Predictions of a model fitted to DFT for known or invented materials (not calculations)

| Crystal | Method | Remark | n-type SBH [eV] |
|---|---|---|---|
| IrO₂ (110)/Zn₂SnO₄ (001) [spinel (100)] interface | ML-r2SCAN+rVV10 with HSE06 band edges | this method failed a lab check | 1.0 |
| ScAl₃ (111)/SrZn₂As₂ (0001) interface | ML-r2SCAN+rVV10 with HSE06 band edges | this method failed a lab check | 0.6 |
| Fm-3m Au(111) on C2/c SrGa4O7(110) | ML-r2SCAN+rVV10 with HSE06 band edges | this method failed a lab check | 1.9 |
| LaS (100)/InGaSb₂ (100) [zincblende (110)] interface | ML-r2SCAN+rVV10 with HSE06 band edges | this method failed a lab check | 0.1 |
| Nb₅Se₄ (110)/KMgF₃ (110) interface, lattice match 2 | ML-r2SCAN+rVV10 with HSE06 band edges | this method failed a lab check | 2.5 |
| Cu (100)/PbTe (100) interface | ML-r2SCAN+rVV10 with HSE06 band edges | this method failed a lab check | -0.4 |
| Fm-3m Au(100) on I-43m Ca4Al6O13(100), fit 2 | ML-r2SCAN+rVV10 with HSE06 band edges | this method failed a lab check | 2.8 |
| Ti (0001)/NaTmS₂ (101̄4) interface | ML-r2SCAN+rVV10 with HSE06 band edges | this method failed a lab check; 4f levels left out | 0.2 |
| Ti₅Se₄ (100)/BaMg₂As₂ (0001) interface | ML-r2SCAN+rVV10 with HSE06 band edges | this method failed a lab check | 0.7 |
| TiAl (110)/Bi₂O₂Te (112) interface | ML-r2SCAN+rVV10 with HSE06 band edges | this method failed a lab check | -0.6 |
| TiW (110) [bcc (110)]/P (010) interface | ML-r2SCAN+rVV10 with HSE06 band edges | this method failed a lab check | 0.2 |
| Sn (100)/NbBO₄ (100) interface | ML-r2SCAN+rVV10 with HSE06 band edges | this method failed a lab check | 0.5 |
| LiPd (101̄1)/NaI (100) interface | ML-r2SCAN+rVV10 with HSE06 band edges | this method failed a lab check | 1.2 |
| Pmmn RuB2(110) on Ia-3 In2O3(100) | ML-r2SCAN+rVV10 with HSE06 band edges | this method failed a lab check | -0.3 |
| Sn (100)/cubic GaN (110) interface, lattice match 2 | ML-r2SCAN+rVV10 with HSE06 band edges | this method failed a lab check | 0.8 |
| Ir₃Si (001)/BeSe (110) interface | ML-r2SCAN+rVV10 with HSE06 band edges | this method failed a lab check | 1.7 |